According to ML-r2SCAN, a (001) slab of OsSnTe (P2₁/c) has a work function φ of 4.53 eV.
According to ML-r2SCAN, Tc4BiSb3Ru4O24 (R3c) has an estimated energy gap of 0.07 eV.
According to ML-r²SCAN+rVV10, a CaF₂(110) (Fm3̄m)/Al₂O₃(011̄2) (R3̄c) junction, fit 2 (remark: this method failed a lab check) has a work of separation of 1.18 J m⁻².
According to ML-r²SCAN+rVV10, amorphous Al₁₄.₃Si₁₃.₈B₈.₄Ca₅.₅O₄₀.₁N₁₈ (remark: a learned potential made the glass) has a Young's modulus E of 113 GPa.
According to ML-r2SCAN, Sm₃RbF₁₀ (Fm3̄m) (temperature: 300) has a r2SCAN-BTE orientationally averaged lattice thermal conductivity at 300 K in the isotopically pure limit of 2.70 W m-1 K-1.
According to ML-r²SCAN and r²SCAN+rVV10, Ge₂S₃ (Cmcm) has a static dielectric constant κ of 9.4.
According to ML-r2SCAN, the (110) surface of Cd2GaAsS2 (Pmn21) has a γ_surf of 0.44 J m⁻².
According to ML-r²SCAN with HSE06 band edges, the TiCu₂Al/AlN(101̄0) metal-semiconductor junction (remark: this method failed a lab check) has an n-SBH of 2.51 eV.
According to ML-r2SCAN, V₄TiSi (C2/m) has an intraband plasma frequency of 2.73 eV.
At the ML model of a dielectric-dependent hybrid + SOC level, the β-Ga₂O₃/β-Ga₁.₅In₀.₅O₃ interface, strained to β-Ga₂O₃ (001) (remark: this method failed a lab check) shows a valence band offset of the first layer with respect to the second layer of -0.12 eV.
According to ML-r²SCAN+rVV10, P63/mmc WSe2(0001) on P-43m Cu3TaS4(110) (remark: this method failed a lab check) has a work of separation of 0.42 J m⁻².
At the ML-RPBE level, a (010) slab of AgCo (Cmcm) shows a DFT-RPBE adsorption energy E_ads of O of 1.75 eV.
According to ML-r²SCAN+rVV10, an AlN(0001)B (P6₃mc)/Er₂O₂Se(0001) (P3̄m1) junction (remark: this method failed a lab check) has a work of separation of 2.61 J m⁻².
At the ML-r2SCAN level, Ba₁₀P₆O₂₄Se (P3̄) shows an electronic contribution to the dielectric constant of 3.06.
According to ML-r2SCAN, PtLa₂Sr (R3m) has a ρ(300 K) of 72 μΩ cm.
At the ML-HSE06 level, In₂CdZnSe₄S (C2) shows an electronic contribution to the dielectric constant of 6.19.
According to ML-r²SCAN+rVV10, a V₂B₃(010) (Cmcm)/Cu₂WS₄(001) (I4̄2m) junction (remark: this method failed a lab check) has a work of separation of 2.10 J m⁻².
According to ML-r2SCAN, ZnSr₃Si₂P₂O₁₃ (Pc) has a bulk modulus B_0 of 77 GPa.
According to ML-r²SCAN+rVV10 with HSE06 band edges, CdCN₂(011̄2) (R3̄m) contacted by LaSn₃(110) (Pm3̄m) (remark: this method failed a lab check) has an n-SBH of 1.50 eV.
According to ML-HSE06, ordered Mg₀.₅Hg₀.₂₅Cd₀.₂₅S (P4̄2m) has an electronic contribution to the dielectric constant of 4.79.
According to ML-r²SCAN+U and HSE06, Mn₂P₂O₇ (P2₁/c) has a static dielectric constant κ of 9.2.
According to ML-r²SCAN+rVV10, amorphous Ge18Se53Te29 (remark: a learned potential made the glass) has a mass density (ρ) of 4.69 g/cm3.
According to ML-r²SCAN+rVV10, Y₄La₈Te₉As₆ (C2/m) (remark: without LO-TO splitting) has a highest optical phonon frequency at Γ of 204 cm⁻¹.
At the ML-r2SCAN level, La5AuAs3 (P63/mcm) shows a shear modulus of 27.3 GPa.